Surrogate-model predictions

Crystal	Functional	Remark	Work of separation W<sub>sep</sub> [J m⁻²]
rutile-structured germanium dioxide (100)/copper(001) interface	ML-r²SCAN+rVV10	this method failed a lab check: a work of adhesion's change between two substrates	0.9
ditantalum boride (001) (I4/mcm) grown on scandium trialuminide (100) (Pm-3m)	ML-r²SCAN+rVV10	-	4.2
Ti<sub>2</sub>Se(110) (Pnnm) grown on boron arsenide (110) (F-43m)	ML-r²SCAN+rVV10	this method failed a lab check: work of separation	3
Pt<sub>2</sub>Si<sub>3</sub>(0001) (P6<sub>3</sub>/mmc) grown on FeNi<sub>3</sub>(100) (Pm-3m)	ML-r²SCAN+rVV10	-	3.7
P63/mmc Re(10-11) on P63/mmc PtSb(10-10)	ML-r²SCAN+rVV10	-	2.9
I4/mmm In(101) on P63/mmc Tm(10-10)	ML-r²SCAN+rVV10	-	2.3
niobium digermanide (10-10) (P6<sub>2</sub>22) grown on thallium(10-11) (P6<sub>3</sub>/mmc)	ML-r²SCAN+rVV10	-	1.4
iron(110) (Im-3m) grown on zirconia(111) (Fm-3m)	ML-r²SCAN+rVV10	this method failed a lab check: work of separation	1.6